# Values estimated by a neural network for possibly hypothetical materials

Crystal & Space group & Case & Functional & Result \\
\hline
hexagonal Ba$_2$SiPt$_2$O$_8$ & P6$_3$/mmc, hexagonal & for T = 300 K & ML-r²SCAN & phonon frequency below which 90% of the heat is carried 237 cm^-1 \\
tetragonal Y$_2$Al$_8$CuIr$_6$ & P-4m2, tetragonal & - & ML-r²SCAN & SOC-corrected cohesive energy 5.53 eV atom⁻¹ \\
Sn(100) coating on LiTaO$_3$(10−10) & - & - & ML-r2SCAN+rVV10 & metal–substrate distance 2.21 Å \\
orthorhombic CsAg$_2$AsSe$_3$S & Ama2, orthorhombic & - & ML-r²SCAN & largest thickness-shear coupling k² 2.9 % \\
Rb2Ca2UO6 & C2/m & - & ML-r²SCAN & energy separation ΔE to the next valence band 0.042 eV \\
Bi2CdZrO6 & Pbcn & - & ML-r2SCAN shifted to the HSE06 gap & optical birefringence (λ → ∞) 0.048 \\
Ba4ZrMo2O12 & R-3m & - & ML-r2SCAN+U shifted to the HSE06 gap & optical birefringence (λ → ∞) 0.070 \\
CaSi(AsO4)2 & C2/m & - & ML-r2SCAN shifted to the HSE06 gap & direct optical absorption onset E$_{onset}$ at 1 μm⁻¹ 5.93 eV \\
La2Mg16Bi & R3m & - & ML-r²SCAN & optical dielectric constant (imaginary part, 633 nm) 24.0 \\
tetragonal LiBrF$_4$ & I-4, tetragonal & - & ML-r²SCAN & V/N 15.2 Å3/atom \\
interface of Sn$_{0.03125}$Si$_{0.96875}$ with GaP$_{0.6875}$As$_{0.3125}$, pseudomorphic on Si$_{0.5}$Ge$_{0.5}$(001) & - & - & ML-HSE06+SOC & predicted E$_g$(Si$_{0.96875}$Sn$_{0.03125}$) 0.88 eV \\
(110)-oriented triclinic Ga$_7$(PO$_4$)$_6$ surface & P-1, triclinic & from the bulk band edges & ML-r2SCAN+U & electron affinity (EA) 3.72 eV \\
tetragonal ordered Zr$_{0.25}$Ti$_{0.75}$Zn & P4/mmm, tetragonal & - & ML-r²SCAN & optical dielectric constant (imaginary part, 633 nm) 23.5 \\
triclinic K$_2$Rb$_6$ZnPd$_3$F$_{24}$ & P-1, triclinic & - & ML-HSE06 & birefringence δ 0.068 \\
monoclinic ordered CoIn$_{0.5}$Al$_{0.5}$O$_3$ & C2, monoclinic & - & ML-r2SCAN+U & magnetic moment 0.001 Bohr magnetons per atom \\
trigonal Ca$_3$Ta$_8$Ti$_7$C$_2$N$_7$ & P3m1, trigonal & - & ML-r²SCAN & elastic modulus (E) 259 GPa \\
orthorhombic V$_2$RuSi$_6$ & Fddd, orthorhombic & - & ML-r²SCAN & SOC-corrected cohesive energy 5.25 eV atom⁻¹ \\
InTiAsO2 & Cmcm & - & ML-r²SCAN & F$_{vib}$(200 K) 31.2 meV/atom \\
Ba2PtIn & Amm2 & - & ML-r²SCAN & highest plasma frequency ω$_p$ in any direction 3.83 eV \\
tetragonal HfZr$_2$O$_6$ & P4$_2$/mnm, tetragonal & - & ML-r²SCAN & cohesive energy per atom 7.60 eV atom⁻¹ \\
cubic Sc$_2$Ru$_3$ & I-43d, cubic & - & ML-r²SCAN & total density of states (TDOS) at E$_F$ 0.67 per eV per atom \\
tetragonal PtFe$_4$W$_3$ & P4/mmm, tetragonal & - & ML-r²SCAN & reflectivity (450 nm) 56.0 % \\
tetragonal HfZr$_6$Ti$_{10}$Ir$_{11}$ & P4$_2$/mmc, tetragonal & - & ML-r²SCAN & absorption cross section per particle volume (C$_{abs}$/V) for a small sphere immersed in water, 700 to 1350 nm 3.83 μm²/μm³ \\
trigonal TlGaWO$_6$ & P312, trigonal & - & ML-r2SCAN shifted to the HSE06 gap & refractive index extrapolated to infinite wavelength 2.30 \\